Approximate values from a learned model for known or invented materials (not first-principles results).

## rubidium strontium technetium oxide Rb3Sr6Tc3O26 (P212121, #19)
ML-r2SCAN meta-GGA results
estimated band gap: 1.1 eV

## Eu-Nb-Al-Ru compound EuNbAl4Ru (Fm-3m, #225)
ML-r2SCAN meta-GGA results
estimated band gap: 0.0 eV

## amorphous As56Ti31La13 oxide
ML-HSE06 hybrid DFT results
remark: a learned potential made the glass
estimated band gap Eg including band-tail states: 4.4 eV

## In0.1875Ga0.8125P/In0.3125Al0.25Ga0.4375P on GaAs(001)
ML-HSE06 with spin–orbit coupling results
remark: this method failed a lab check
conduction band lineup (In0.3125Al0.25Ga0.4375P measured from In0.1875Ga0.8125P): 0.0 eV

## Ga3IrO6 (R-3), N on O's site
ML-HSE06 hybrid DFT results
remark: further charges may be stable
acceptor ionization energy (0/-): 0.8 eV

## amorphous Se78Ta22 oxynitride with 39% N
an ML model of a learned potential results
density ρ: 4.7 g/cc

## Zn0.75Hg0.25Te/AlSb on Zn0.5Cd0.5Te(001)
ML-HSE06 with spin–orbit coupling results
remark: this method failed a lab check
conduction band lineup (AlSb measured from Hg0.25Zn0.75Te): 0.4 eV

## cesium silver titanium selenide CsAgTiSe3 (C2/m, #12)
ML-r²SCAN+rVV10 results
hole effective mass: 0.9 m0

## rubidium plutonium oxide RbPuO4 (P21/c, #14)
ML-r²SCAN+U results
estimated band gap: 2.0 eV

## Fm-3m Cu(111) on P21/m TaS3(10-1)
ML-r²SCAN+rVV10 results
remark: this method failed a lab check
work of separation (WoS): 1.0 J m-2

## protoenstatite (MgO3Si)
ML-r²SCAN0 results
εs: 7

## Zr-Zn-Ir-W compound ZrZnIr2W2 (F-43m, #216), (111) slab
an ML model of the study of adsorption in HSE06+D4 (starting from r²SCAN's structures) results
ΔE_H* (HSE06+D4): -1.1 eV

## WMoSeS3 (P3m1)
ML-r²SCAN and r²SCAN+rVV10 results
εs: 12

## PbHf0.75Zr0.25O3/BaTiO3 on Y0.5Bi0.5LuO3(001)
an ML model of a dielectric-dependent hybrid with spin–orbit coupling results
remark: this method failed a lab check
conduction band lineup (BaTiO3 measured from PbZr0.25Hf0.75O3): -0.7 eV

## MoRh3 on BeTe(001)
ML-r2SCAN meta-GGA results
interfacial energy γ: 1.0 J m-2

## GeRh7V4 (I212121, #24), Vac_Rh migration, path: the easiest
ML-r²SCAN on a learned potential's paths results
migration energy: 1.5 eV